Estimated by a model fitted to DFT

We ran ML-predicted HSE06 on a nearest-neighbor pair of a Be_i interstitial and an Al atom occupying a Ga site in β-Ga2O3 [C2/m] and found that its binding energy (positive if they attract) (Fermi level at mid-gap) is 0.02 eV.